Surrogate-model predictions

Co$_{2}$FeSi(110) (Fm$\bar{3}$m) deposited on InN(11$\bar{2}$0) (P6$_{3}$mc) by estimated r2SCAN+rVV10 (remark: this method failed a lab check: work of separation) => work of separation 2.63 J/m²
P-6m2 TaN(10-10) on I4/mmm NbGa3(001) by estimated r2SCAN+rVV10 => work of separation 2.37 J/m²
Ag$_{2}$F(10$\bar{1}$0) (P$\bar{3}$m1) deposited on AgAlSe$_{2}$(101) (I$\bar{4}$2d) by estimated r2SCAN+rVV10 (remark: this method failed a lab check: work of separation) => work of separation 1.12 J/m²
Hf$_{3}$Te$_{2}$(001) (I4/mmm) deposited on Cu$_{2}$ZnSnS$_{4}$(100) (I$\bar{4}$) by estimated r2SCAN+rVV10 (remark: this method failed a lab check: work of separation) => work of separation 0.58 J/m²
Pt$_{2}$Ge(11$\bar{2}$1) (P$\bar{6}$2m) deposited on RuP$_{2}$(010) (Pnnm) by estimated r2SCAN+rVV10 (remark: this method failed a lab check: work of separation) => work of separation 2.76 J/m²
Ir(111) (Fm$\bar{3}$m) deposited on LaBi(100) (Fm$\bar{3}$m) by estimated r2SCAN+rVV10 => work of separation 2.64 J/m²
TiH$_{2}$(101) (I4/mmm) deposited on TaIr$_{3}$(111) (Pm$\bar{3}$m) by estimated r2SCAN+rVV10 => work of separation 3.68 J/m²
Pm-3m SrMg(110) on P6/mmm NdGa2(10-11) by estimated r2SCAN+rVV10 => work of separation 1.62 J/m²